Neither calculated nor measured, every value below is a machine-learned model's estimate of what the named method would find. Some random noise has been added.

We consider O at an interstitial site attached to the dopant-decorated vacancy Sn4V in germanium (remark: all defects neutral), for which the ML-HSE06 incremental interstitial binding energy is about 1.4 eV.
ML-r2SCAN interfacial work of separation for the interface between Pb(111) and B-ended aluminium diboride-type ZrB2(0001) containing 6.4 atoms of B per square nanometre (remark: not checked against measurements): 0.39 J/m².
For the association energy (energy released on pairing, with all species neutral) of the Mo interstitial with a single C atom replacing As as its nearest neighbour in BAs (F-43m), ML-HSE06 yields 2.31 eV.
The segregation energy per atom (most stable interface position minus a position inside the semiconductor) obtained with ML-r2SCAN for the Mg-on-Si substitution placed at the LaNi3-on-Si(111) interface (remark: an idealized interface) is about -3.4 eV.
Checked the ML-HSE06 defect-defect binding energy for a single O vacancy as a nearest neighbour of substitutional N on the O site in La2O3 (P-3m1) (remark: all defects neutral) and got 3.4 eV.
For a defect pair in ZnTe with Al at an interstitial site next to H occupying one Te site, the ML-HSE06 neutral complex binding energy is 2.5 eV.
System: an extra Fe atom between lattice sites at the interface between Ti2AlN and Si(001) (remark: an idealized interface); functional: ML-r2SCAN; bulk-to-interface segregation energy: -3.08 eV.
Modelling the Cr_i defect next to the N_Ge substitutional defect in SiGe (F-43m) with ML-HSE06, one finds that the complex binding energy (sum of the two neutral formation energies minus that of the neutral pair) is 2.7 eV.
According to ML-r2SCAN, the interface segregation energy (referenced to the dopant inside the semiconductor, negative if the best interface site attracts it) for interstitial vanadium at the interface of Si(110) with an overlayer of HfGa3 (remark: an idealized interface) equals about -1.84 eV.
Property: interface segregation energy (lowest-energy interface site minus semiconductor bulk site); system: an interface between Ni3Si and Ge(110) containing one B atom in place of a host Ge atom (remark: an idealized interface); ML-r2SCAN value: about -0.1 eV.
The ML-HSE06 result for the defect binding energy (pair and separate parts all uncharged, positive means bound) of the 1NN complex of interstitial H with Ru at an interstitial site in La2O3 (P-3m1) is about 1.2 eV.
Using ML-HSE06, we find that the complex binding energy (sum of the two neutral formation energies minus that of the neutral pair) for a vacancy on the O sublattice paired with an empty Sc lattice site at nearest-neighbour distance in bixbyite Sc2O3 is about 6.0 eV.
Next is amorphous SiO1.22N0.52 on Si(001) with a single Sb atom replacing Si at the interface (remark: an idealized interface; a learned potential made the glass), where ML-r2SCAN puts the energy of segregation (dopant at the optimal interface site minus dopant in the semiconductor) at about -0.5 eV.
